Machine-learning estimates, not calculations

1. LiPd(0001) grown on Bi₂Te₂Se(0001): ML-estimated r2SCAN+rVV10 (remark: this method failed a lab check: work of separation) work of separation per unit area 1.32 J m-2
2. TiAl(101) in contact with HfSi₂(101) (C49 type): ML-estimated r2SCAN+rVV10 (remark: this method has passed no lab check, and failed one on pairs that react) interface separation energy 3.08 J m-2
3. Zr₅Si₃(10-10) grown on CuGaSe₂(110): ML-estimated r2SCAN+rVV10 (remark: this method failed a lab check: work of separation) work of separation per unit area 2.52 J m-2
4. CaPtF₆(01-12) grown on CsS(011): ML-estimated r2SCAN+rVV10 work of separation per unit area 0.66 J m-2
5. Tb(10-10) grown on ThN(111): ML-estimated r2SCAN+rVV10 work of separation per unit area 3.02 J m-2
6. Ru(0001) grown on cubic GeTe(111): ML-estimated r2SCAN+rVV10 (remark: this method failed a lab check: work of separation) work of separation per unit area 2.68 J m-2
7. NdSe(100) grown on Se(10-10): ML-estimated r2SCAN+rVV10 (remark: this method failed a lab check: work of separation) work of separation per unit area 1.54 J m-2
8. HfGeO₄(001) grown on ZnWO₄(010): ML-estimated r2SCAN+rVV10 work of separation per unit area 1.37 J m-2